According to ML-r2SCAN with HSE06's shift, amorphous Zr59Ti41 oxide (remark: a learned potential made the glass; this method failed a lab check) has a predicted Tauc-plot optical bandgap of 4.28 eV.
At the ML-r2SCAN with HSE06's shift level, amorphous Te-O-As (26 at.% O and 24 at.% As, balance Te) (remark: a learned potential made the glass; this method failed a lab check) shows a predicted Tauc-plot optical bandgap of 1.16 eV.
At the ML-r2SCAN with HSE06's shift level, amorphous Ga20As35Se45 (remark: a learned potential made the glass; this method failed a lab check) shows a predicted Tauc-plot optical bandgap of 1.33 eV.
According to ML-r2SCAN with HSE06's shift, amorphous Sb30Ga21Se49 (remark: a learned potential made the glass; this method failed a lab check) has a predicted Tauc-plot optical bandgap of 0.95 eV.
According to ML-r2SCAN with HSE06's shift, amorphous Se-As-Ge-In (15 at.% As, 5 at.% Ge and 2 at.% In, balance Se) (remark: a learned potential made the glass; this method failed a lab check) has a predicted Tauc-plot optical bandgap of 1.51 eV.
According to ML-r2SCAN with HSE06's shift, amorphous Si₂₅.₅Zr₁₁.₅O₄₀.₉N₂₂ (remark: a learned potential made the glass; this method failed a lab check) has a predicted Tauc-plot optical bandgap of 3.94 eV.
At the ML-r2SCAN with HSE06's shift level, amorphous Si63Al19Zr18 oxide (remark: a learned potential made the glass; this method failed a lab check) shows a predicted Tauc-plot optical bandgap of 5.85 eV.
At the ML-r2SCAN with HSE06's shift level, amorphous lanthanum hafnium oxide (La₀.₇₄Hf₀.₂₆O₁.₆₃) (remark: a learned potential made the glass; this method failed a lab check) shows a predicted Tauc-plot optical bandgap of 5.16 eV.